Estimated by a model fitted to DFT

Formula & Method & Remark & Interfacial work of separation [J m⁻²] \\
\hline
Sc$_{5}$Ge$_{3}$(10$\bar{1}$0) [P6$_{3}$/mcm]/NaErS$_{2}$(10$\bar{1}$4) [R$\bar{3}$m] interface & ML-r²SCAN+rVV10 & this method failed a lab check: work of separation & 1.39 \\